Machine-learning estimates, not calculations

- NbIr3(110)/Rh(110) stack: ML-r2SCAN+rVV10 work of interfacial separation 6.8 J m⁻²